Machine-learning estimates, not calculations

## C2/m NbAs2(10-1) on Cmcm HfSi2(021)
ML-estimated r2SCAN+rVV10 results
separation work: 1.62 J m⁻²

## film of BaGeO₃(001) on PdF₄(010)
ML-estimated r2SCAN+rVV10 results
separation work: 1.38 J m⁻²

## P21/c La2SiO5(100) on R-3m BaGeF6(10-10)
ML-estimated r2SCAN+rVV10 results
separation work: 0.51 J m⁻²

## film of ThGe(100) on Ca₂AsI(10-14)
ML-estimated r2SCAN+rVV10 results
remark: this method failed a lab check: work of separation
separation work: 1.31 J m⁻²

## film of V₂AlC(0001) on PrMg₂(111)
ML-estimated r2SCAN+rVV10 results
separation work: 2.84 J m⁻²

## film of ZrSe₂(0001) on SnO₂(100)
ML-estimated r2SCAN+rVV10 results
separation work: 0.3 J m⁻²

## film of Zn(0001) on Zr₂Si(001)
ML-estimated r2SCAN+rVV10 results
separation work: 3.02 J m⁻²

## P63/mmc AuSn(10-11) on I4/m Ti4O5(100)
ML-estimated r2SCAN+rVV10 results
separation work: 2.13 J m⁻²